ML estimates for real and hypothetical materials:

amorphous Ge86Al7Hf7 oxide / ML-r²SCAN+rVV10 (remark: a learned potential made the glass) / formation energy: -1.93 eV/atom
a-Si<sub>0.96</sub>Y<sub>0.04</sub>O<sub>x</sub> / ML-r²SCAN+rVV10 (remark: a learned potential made the glass) / formation energy: -3.00 eV/atom
a-Zr<sub>0.44</sub>Y<sub>0.37</sub>Ga<sub>0.19</sub>O<sub>x</sub> / ML-r²SCAN+rVV10 (remark: a learned potential made the glass) / formation energy: -3.47 eV/atom
a-LaScAlO<sub>x</sub> (La:Sc:Al = 43:36:21) / ML-r²SCAN+rVV10 (remark: a learned potential made the glass) / formation energy: -3.66 eV/atom
a-Ta<sub>0.56</sub>Hf<sub>0.27</sub>Lu<sub>0.17</sub>O<sub>x</sub> / ML-r²SCAN+rVV10 (remark: a learned potential made the glass) / formation energy: -3.33 eV/atom
amorphous C61B22N17 at 2.510 g/cm³ / ML-r²SCAN+rVV10 (remark: a learned potential made the glass) / formation energy: 0.11 eV/atom
amorphous W83Tm17 oxynitride with 41% N / ML-r²SCAN+rVV10 (remark: a learned potential made the glass) / formation energy: -1.77 eV/atom
a-Hf<sub>0.39</sub>Si<sub>0.27</sub>Y<sub>0.26</sub>P<sub>0.08</sub>O<sub>x</sub> / ML-r²SCAN+rVV10 (remark: a learned potential made the glass) / formation energy: -3.46 eV/atom
amorphous Si43P38Al19 oxide / ML-r²SCAN+rVV10 (remark: a learned potential made the glass) / formation energy: -2.76 eV/atom
Fe<sub>0.85</sub>Cr<sub>0.12</sub>B<sub>0.03</sub> metallic glass / ML-r²SCAN (remark: a learned potential made the glass) / formation energy: 0.20 eV/atom
a-Ge<sub>0.61</sub>Te<sub>0.25</sub>As<sub>0.08</sub>Se<sub>0.06</sub> / ML-r²SCAN+rVV10 (remark: a learned potential made the glass) / formation energy: 0.10 eV/atom
a-Ti<sub>0.66</sub>Ag<sub>0.2</sub>S<sub>0.14</sub> / ML-r²SCAN+rVV10 (remark: a learned potential made the glass) / formation energy: -0.31 eV/atom